1. crystalline IrW on amorphous HfO2 with 7 O/nm² between them: ML-DFT-r2SCAN (remark: a learned potential made the glass; this method failed a lab check) effective work function 5.33 eV